Learned estimates of DFT results for known or invented materials (not simulated directly):

In0.1875Al0.25Ga0.5625As0.375P0.625/Al0.6875Ga0.3125As0.1875P0.8125 heterojunction grown on GaAs(001) by ML-HSE06 + SOC (remark: this method failed a lab check) -> band offset CBM(Al0.6875Ga0.3125As0.1875P0.8125) − CBM(In0.1875Al0.25Ga0.5625As0.375P0.625) -0.38 eV